a film of Sr$_3$Ir on a-SiO$_2$ was studied in ML-r²SCAN (remark: a learned potential made the glass; this method failed a lab check), where its effective work function (EWF) equals 2.86 eV.

A vacancy on the H sublattice ($\mathrm{V_{H}}$) in BaGaSiH (space group P3m1, #156) was studied in ML-DD-RSH-CAM (remark: further charges may be stable), where its (0/+1) donor level above the valence band equals 0.61 eV.

Within ML-r²SCAN+rVV10, Ru(0001)/Mo-terminated MoB$_2$(0001) (remark: this method failed a lab check) is found to have a work of separation (WoS) of 5.71 J/m².

Within ML-HSE, the (31-1) surface of Cu10Hg3Cd2Sn5S20 (space group C2) (from the bulk band edges) is found to have an ionization potential of 5.80 eV.

a film of R$\bar{3}$ MnTiO$_3$(10$\bar{1}$4) on Pmc2$_1$ ScAlN$_2$(110) [wurtzite (10-10)], fit 2 was studied in ML-r²SCAN+rVV10 with HSE06 band edges, where its valence band offset of MnTiO$_3$ with respect to ScAlN$_2$ equals -0.36 eV.

Cr(110)/LiGaO$_2$(100) was studied in ML-r²SCAN+rVV10 with HSE06 band edges, where its n-type barrier height equals 1.10 eV.

the interface of β-Al$_{1.5}$In$_{0.25}$Ga$_{0.25}$O$_3$ with β-AlGa$_{0.5}$In$_{0.5}$O$_3$, coherently strained to (010)-oriented β-In$_{0.25}$Ga$_{1.75}$O$_3$ was studied in an ML model of a dielectric-dependent hybrid+SOC (remark: this method failed a lab check), where its valence band offset of β-Al$_{1.5}$In$_{0.25}$Ga$_{0.25}$O$_3$ with respect to β-AlIn$_{0.5}$Ga$_{0.5}$O$_3$ equals -0.11 eV.

orthorhombic Bi₂S₃(100) on orthorhombic LaCrO₃(100) was studied in ML-r²SCAN+rVV10 with HSE06 band edges, where its valence band offset of Bi$_2$S$_3$ with respect to LaCrO$_3$ equals 0.43 eV.

Within ML-r²SCAN, Ti$_6$CrRu$_5$ (space group Pmma, #51) is found to have a B$_0$ of 208 GPa.

Within ML-r²SCAN+rVV10, Ta(110)/ZnGa$_2$O$_4$(001) (remark: this method failed a lab check) is found to have a work of separation (WoS) of 2.22 J/m².

The (21-30) surface of Mo8PtRh8 (space group P63mc) was studied in ML-r²SCAN, where its E$_{surf}$ equals 2.79 J/m².

Within ML-r²SCAN+rVV10, the (023) face of CsGaP$_2$ (space group Cmme, #67) is found to have an ionization potential of 3.09 eV.